Estimated by a model fitted to DFT

We ran surrogate r2SCAN+rVV10 on trigonal Sb2Te(0001) deposited on body-centered tetragonal In(101) and found that its work per unit area to separate the interface into two free surfaces is 0.5 J m-2.
We ran surrogate r2SCAN+rVV10 on rock-salt InTe(111) deposited on tetragonal VNi3(101) and found that its work per unit area to separate the interface into two free surfaces is 2.7 J m-2.
We ran surrogate r2SCAN+rVV10 on hexagonal CaP(10-10) deposited on orthorhombic BaTiO3(010) and found that its work per unit area to separate the interface into two free surfaces is 1.3 J m-2.
We ran surrogate r2SCAN+rVV10 on hexagonal Nb2AlC(0001) deposited on cubic BP(110) (remark: this method failed a lab check: work of separation) and found that its work per unit area to separate the interface into two free surfaces is 3.6 J m-2.
We ran surrogate r2SCAN+rVV10 on rutile IrO2(110) deposited on cubic Nb3Al2C(100) and found that its work per unit area to separate the interface into two free surfaces is 4.4 J m-2.
When β-Mo2N(101) deposited on trigonal CaMg2As2(0001) is calculated with surrogate r2SCAN+rVV10 (remark: this method failed a lab check: work of separation), the work per unit area to separate the interface into two free surfaces is 2.4 J m-2.
We ran surrogate r2SCAN+rVV10 on fcc Co(111) deposited on cubic Rb2O(111) (remark: this method failed a lab check: work of separation) and found that its work per unit area to separate the interface into two free surfaces is 0.7 J m-2.
When ferroelectric orthorhombic ZrO2(100) deposited on rhombohedral GaF3(01-12) is calculated with surrogate r2SCAN+rVV10, the work per unit area to separate the interface into two free surfaces is 1.9 J m-2.
When hexagonal Co(0001) deposited on CsCl-type TbZn(110) is calculated with surrogate r2SCAN+rVV10, the work per unit area to separate the interface into two free surfaces is 3.4 J m-2.
When Cmcm Al2TiO5(010) on F-43m AlAs(110) is calculated with surrogate r2SCAN+rVV10, the work per unit area to separate the interface into two free surfaces is 0.6 J m-2.
When tetragonal Ti3Ge(110) deposited on bcc Li(100) is calculated with surrogate r2SCAN+rVV10, the work per unit area to separate the interface into two free surfaces is 1.8 J m-2.
We ran surrogate r2SCAN+rVV10 on monoclinic CuAl(001) deposited on orthorhombic SrHfO3(001) (remark: this method failed a lab check: work of separation) and found that its work per unit area to separate the interface into two free surfaces is 1.7 J m-2.